All values below are estimates from a machine-learned model of what the named method would give, not calculations or measurements. Some random noise has been added.

Going by ML-estimated DFT-r2SCAN, the minimum segregation energy (interface minus semiconductor interior, at the most favourable site) for the carbon interstitial at the buried interface of cobalt monosilicide-covered SiGe (001) (remark: an idealized interface) should be -2.1 eV.
We consider the tungsten interstitial at the interface that germanium (001) forms with Sc$_{5}$Si$_{3}$ (remark: an idealized interface), for which the ML-estimated DFT-r2SCAN segregation energy is about -3.7 eV.
If you need the segregation energy (minimum dopant energy over interface sites minus its energy within the semiconductor) for zinc at an interstitial site at the germanium (110) face beneath a layer of gadolinium monosilicide (FeB type) (remark: an idealized interface), ML-estimated DFT-r2SCAN gives -3.0 eV.
Evaluating the best-site segregation energy for the palladium interstitial at the boundary between silicon (001) and a film of molybdenum mononitride (rock salt) (remark: an idealized interface) with ML-estimated DFT-r2SCAN gives -1.4 eV.
In the ML-estimated DFT-r2SCAN description of aluminum occupying one Si site at the buried interface of PtGa$_{2}$ (fluorite type)-covered silicon (111) (remark: an idealized interface), the dopant segregation energy (positive if the dopant prefers the semiconductor interior to every interface site) is about -2.2 eV.
Going by ML-estimated DFT-r2SCAN, the interface segregation energy (lowest-energy interface site minus semiconductor bulk site) for a substitutional aluminum atom at an interface site in the ruthenium/germanium (110) stack (remark: an idealized interface) should be -1.1 eV.
The predicted minimum segregation energy (interface minus semiconductor interior, at the most favourable site) for one silver atom in an interstitial position at the junction of ErGa$_{3}$ (relaxed from COD 1525486) and germanium (001) (remark: an idealized interface), using ML-estimated DFT-r2SCAN, is -2.56 eV.
The ML-estimated DFT-r2SCAN result for the dopant segregation energy of the Hf$_{3}$Rh$_{5}$/germanium (001) heterointerface hosting a single aluminum interstitial (remark: an idealized interface) is -2.8 eV.
Q: What is the ML-estimated DFT-r2SCAN bulk-to-interface segregation energy for a single ruthenium interstitial at the buried interface of Y$_{5}$Ge$_{3}$-covered silicon (001) (remark: an idealized interface)? A: -2.05 eV.
Method: ML-estimated DFT-r2SCAN; property: segregation energy per dopant atom; structure: an extra vanadium atom between lattice sites at the Ho$_{0.7}$Si$_{0.3}$O$_{1.41}$N$_{0.16}$/germanium (001) interface (remark: an idealized interface; a learned potential made the glass); value: -7.0 eV.
ML-estimated DFT-r2SCAN puts the minimum segregation energy (interface minus semiconductor interior, at the most favourable site) for a single zinc interstitial at the RhBi/silicon (001) interface (remark: an idealized interface) at about -1.89 eV.
Our ML-estimated DFT-r2SCAN estimate of the segregation energy (negative when the best interface site is more stable than a site inside the semiconductor) for an extra iron atom between lattice sites where hafnium dihydride meets silicon (111) (remark: an idealized interface) is -1.81 eV.
